Estimated by a model fitted to DFT

- TiH2(101) (I4/mmm) on Ir2P(100) (Fm-3m): surrogate r2SCAN+rVV10 separation work 4.5 J/m²
- TiSb2(101) (I4/mcm) on CaF2(111) (Fm-3m): surrogate r2SCAN+rVV10 (remark: this method failed a lab check: work of separation) separation work 0.7 J/m²
- Ni(100) (Fm-3m) on VB2(10-11) (P6/mmm): surrogate r2SCAN+rVV10 separation work 4.3 J/m²
- ScPd3(111) (Pm-3m) on YZn(110) (Pm-3m): surrogate r2SCAN+rVV10 separation work 3.2 J/m²
- Al(111) deposited on Al-ended 211 MAX-type Ta2AlC(0001): surrogate r2SCAN+rVV10 (remark: this method has passed no lab check, and failed one on pairs that react) ideal work of separation (W_sep) 2.4 J/m²
- I4/mcm Hf2Ge(112) on R-3m Sr2NI(10-14): surrogate r2SCAN+rVV10 (remark: this method failed a lab check: work of separation) separation work 1.6 J/m²
- P63/mmc TiSe(10-10) on Fm-3m HoTe(100): surrogate r2SCAN+rVV10 separation work 0.8 J/m²
- I4/mcm Cr5B3(101) on P63/mmc Hf(10-11): surrogate r2SCAN+rVV10 separation work 5.2 J/m²
- LaSn3(110) (Pm-3m) on TeO3(01-12) (R-3c): surrogate r2SCAN+rVV10 (remark: this method failed a lab check: work of separation) separation work 3.9 J/m²
- NdCd(100) (Pm-3m) on NiS(11-20) (R3m): surrogate r2SCAN+rVV10 separation work 3.9 J/m²
- Ag(111) (Fm-3m) on Co2AlSi2(0001) (P-3m1): surrogate r2SCAN+rVV10 separation work 2.1 J/m²
- Be(0001) deposited on orthorhombic perovskite-type LaInO3(010): surrogate r2SCAN+rVV10 (remark: this method failed a lab check: a work of adhesion's change between two substrates) ideal work of separation (W_sep) 2.2 J/m²